Ce-Rh-Ga compound CeRhGa2 (Cmcm); ML-DFT-r2SCAN; interband ε2 averaged over 800–2500 nm 36.3
Y-Bi-Al-V compound Y2Bi4AlV3 (P-4m2); ML-DFT-r2SCAN; interband ε2 averaged over 800–2500 nm 20.2
Y-Au-Pd-Ga compound Y2Au3PdGa4 (I4/mmm); ML-DFT-r2SCAN; interband ε2 averaged over 800–2500 nm 32.0
chromium manganese oxide Cr4Mn2O (P4/nmm); ML-DFT-r2SCAN; interband ε2 averaged over 800–2500 nm 23.6
Al-Cu compound Al5Cu (P4/mmm); ML-DFT-r2SCAN; interband ε2 averaged over 800–2500 nm 70.5
lanthanum zinc germanide La6ZnGe (I4/mmm); ML-DFT-r2SCAN; interband ε2 averaged over 800–2500 nm 54.2
Ba-Ni-In compound BaNiIn6 (P4/mmm); ML-DFT-r2SCAN; interband ε2 averaged over 800–2500 nm 33.2
SrYAsPt (P2/m); ML-DFT-r2SCAN; interband ε2 averaged over 800–2500 nm 11.0